Q: What does ML-DFT-HSE06 give for monoclinic IrMg2CuO6 (#14)?
A: The predicted E_g is 1.20 eV.

Task: estimate the ML-DFT-HSE06 result for orthorhombic YLaTe3 (#70).
Answer: predicted E_g 1.14 eV

Q: What does ML-DFT-HSE06 give for Rb2Cu2ThSe4 (C2/m)?
A: The predicted E_g is 1.66 eV.

Task: estimate the ML-DFT-HSE06 result for ThHf2P4 (Cmcm).
Answer: predicted E_g 0.00 eV

Q: What does ML-DFT-HSE06 give for orthorhombic La3CoCsO6 (#20)?
A: The predicted E_g is 3.78 eV.

Q: What does ML-DD-r2SCANH with spin-orbit coupling give for monoclinic Nb2TeSe3I4 (#8)?
A: The predicted E_g is 1.63 eV.

Task: estimate the ML-DFT-HSE06 result for monoclinic ThSr5K3F17 (#6).
Answer: predicted E_g 8.64 eV

Q: What does ML-G0W0 with spin-orbit coupling give for tetragonal Sr8As5I (#82)?
A: The predicted E_g is 2.27 eV.

Q: What does ML-DFT-HSE06 give for triclinic Mn2Ti6SbO16 (#2)?
A: The predicted E_g is 2.23 eV.

Q: What does ML-DFT-HSE06 give for monoclinic MoPdAgSe5 (#15)?
A: The predicted E_g is 0.00 eV.

Task: estimate the ML-DFT-HSE06 result for Ga5AgSe2S6 (P1).
Answer: predicted E_g 2.53 eV

Task: estimate the ML-G0W0 with spin-orbit coupling result for trigonal Nb2GdLaBa2O10 (#143).
Answer: predicted E_g 5.19 eV

Q: What does ML-GW (G₀W₀@r2SCAN) give for BaAuScS3 (P21/m)?
A: The predicted E_g is 1.11 eV.

Q: What does ML-DFT-HSE06 give for Rb3Sc3TiS8 (R-3m)?
A: The predicted E_g is 2.00 eV.

Task: estimate the ML-DFT-HSE06 result for Pb2InNi4O8 (Cmmm).
Answer: predicted E_g 0.00 eV

Q: What does ML-DFT-HSE06 give for La2SbAsO6 (Cmc21)?
A: The predicted E_g is 4.00 eV.

Task: estimate the ML-DFT-HSE06 result for triclinic RuZn5Hg11NaO18 (#1).
Answer: predicted E_g 1.48 eV

Q: What does ML-DFT-HSE06 give for monoclinic SnTiCa2O6 (#14)?
A: The predicted E_g is 4.87 eV.

Q: What does ML-DFT-HSE06 give for SnSF2 (I-4)?
A: The predicted E_g is 3.09 eV.

Q: What does ML-DFT-HSE06 give for monoclinic YNiF5 (#3)?
A: The predicted E_g is 6.41 eV.

Q: What does ML-DFT-HSE06 give for triclinic Y12Ge5S28 (#1)?
A: The predicted E_g is 2.47 eV.

Task: estimate the ML-G0W0 with spin-orbit coupling result for MgGaAlS4 (I-4).
Answer: predicted E_g 4.95 eV

Task: estimate the ML-DFT-HSE06 result for Ba3MgO (Pm-3m).
Answer: predicted E_g 0.00 eV

Task: estimate the ML-HSEsol result for K3AgO (P-6).
Answer: predicted E_g 1.16 eV